These calculated values have been blurred a little, so none is exact

The Y_Ti-Y_Ti associate in anatase (titanium dioxide) was studied in approximate HSE06 (remark: the host may rearrange around Y_Ti–Y_Ti(+1); the host may rearrange around Y_Ti(+1)), where its binding energy for (Y_Ti-Y_Ti)^• formed from Y_Ti^× + Y_Ti^• (energy released on pairing) equals 0.25 eV. The V_Hf-Sn_Hf associate in baddeleyite-type hafnium oxide was studied in approximate HSE06 (remark: the host may rearrange around Sn_Hf–v_Hf(0); Sn_Hf–v_Hf can rearrange into a lower defect; the host may rearrange around v_Hf(0)), where its binding energy for (Sn_Hf-V_Hf)^× formed from Sn_Hf^× + V_Hf^× (energy released on pairing) equals -0.66 eV. F on O's site next to Ga on Al's site in α-Al2O3 (R-3c) was studied in approximate HSE06, where its binding energy for EF at midgap (energy released on pairing) equals 0.48 eV. Within approximate HSE06, the Sc_Si-Be_Si associate in 4H-silicon carbide (remark: Be_Si–Sc_Si can rearrange into a lower defect) is found to have a binding energy for EF at midgap (energy released on pairing) of -0.08 eV.